ScS2 (Cmcm), S_Sc + Sc_S antisite pair, charge: 0 | ML-r2SCAN | energy cost of swapping two nearby atoms 4.2 eV
LaAl2Si4 (Fddd), (031) surface | ML-r2SCAN | work function Φ 4.1 eV